Estimated by a model fitted to DFT

Within estimated r2SCAN+rVV10, a Na(110) coating on IrO$_{2}$(100) (remark: this method has passed no lab check, and failed one on pairs that react) is found to have a work of separation (WoS) of 2.3 J/m².
Within estimated r2SCAN+rVV10, ErSb(100)/CaTi$_{2}$O$_{4}$(010) is found to have a work of interfacial separation of 1.5 J/m².
Within estimated r2SCAN+rVV10, Cr$_{2}$AlC(0001)/bcc W(111) is found to have a work of interfacial separation of 4.9 J/m².
SrMg(100)/Ti$_{5}$Si$_{3}$(10$\bar{1}$0) was studied in estimated r2SCAN+rVV10, where its work of interfacial separation equals 2.3 J/m².
Within estimated r2SCAN+rVV10, YAg(110)/CuInSe$_{2}$(110) (remark: this method failed a lab check: work of separation) is found to have a work of interfacial separation of 1.8 J/m².
CoPt(100)/Li$_{2}$AgSb(110) was studied in estimated r2SCAN+rVV10 (remark: this method failed a lab check: work of separation), where its work of interfacial separation equals 2.6 J/m².
Within estimated r2SCAN+rVV10, SrPd$_{2}$(111)/LaRu$_{2}$(111) is found to have a work of interfacial separation of 2.7 J/m².
Within estimated r2SCAN+rVV10, TiSe$_{2}$(0001)/Al(111) is found to have a work of interfacial separation of 0.8 J/m².
Ag$_{2}$SiO$_{3}$(011)/NaI(110) was studied in estimated r2SCAN+rVV10, where its work of interfacial separation equals 1.1 J/m².
Pnma Cr3C2(100) on P21/c Ca3WO6(10-1) was studied in estimated r2SCAN+rVV10 (remark: this method failed a lab check: work of separation), where its work of interfacial separation equals 2 J/m².
Within estimated r2SCAN+rVV10, CsBr(110)/NdAlO$_{3}$(10$\bar{1}$4) is found to have a work of interfacial separation of 0.5 J/m².
Within estimated r2SCAN+rVV10, TaN(10$\bar{1}$1) (P$\bar{6}$2m)/BeSe(100) (remark: this method failed a lab check: work of separation) is found to have a work of interfacial separation of 1.7 J/m².